Machine-learning estimates, not calculations

{"compound": "Cu15Si4 (100) [I-43d]/LaTe (100) [Fm-3m] junction", "method": "estimated r2SCAN+rVV10", "work of separation per unit area [J/m2]": 1.72}
{"compound": "Ni2In3 (01-11) [P-3m1]/NdAlO3 (11-20) [R-3c] junction", "method": "estimated r2SCAN+rVV10", "remark": "this method failed a lab check: work of separation", "work of separation per unit area [J/m2]": 0.85}
{"compound": "NbP (101) [I41md]/Ba3SnO (111) [Pm-3m] junction", "method": "estimated r2SCAN+rVV10", "work of separation per unit area [J/m2]": 2.16}
{"compound": "Fd-3m NdPt2(110) on Pm-3m TiRu(110)", "method": "estimated r2SCAN+rVV10", "work of separation per unit area [J/m2]": 3.77}
{"compound": "HfSiS (001) [P4/nmm]/Co (100) [Fm-3m] junction", "method": "estimated r2SCAN+rVV10", "work of separation per unit area [J/m2]": 2.23}
{"compound": "MoC (10-10) [P-6m2]/YAlO3 (001) [Pnma] junction", "method": "estimated r2SCAN+rVV10", "remark": "this method failed a lab check: work of separation", "work of separation per unit area [J/m2]": 1.4}
{"compound": "Fm-3m Cs2SnCl6(111) on P42/mnm GeO2(100)", "method": "estimated r2SCAN+rVV10", "work of separation per unit area [J/m2]": 0.24}
{"compound": "YZn (100) [Pm-3m]/SmRh (111) [Pm-3m] junction", "method": "estimated r2SCAN+rVV10", "work of separation per unit area [J/m2]": 3.32}
{"compound": "CsN3 (112) [I4/mcm]/LaP (100) [Fm-3m] junction", "method": "estimated r2SCAN+rVV10", "work of separation per unit area [J/m2]": 0.55}
{"compound": "Cu (100) [Fm-3m]/LuIr2 (111) [Fd-3m] junction", "method": "estimated r2SCAN+rVV10", "work of separation per unit area [J/m2]": 3.63}
{"compound": "Ir2P (110) [Fm-3m]/MoN (10-10) [P63mc] junction", "method": "estimated r2SCAN+rVV10", "work of separation per unit area [J/m2]": 3.42}
{"compound": "In (001) [I4/mmm]/PtIn2 (111) [Fm-3m] junction", "method": "estimated r2SCAN+rVV10", "work of separation per unit area [J/m2]": 1.28}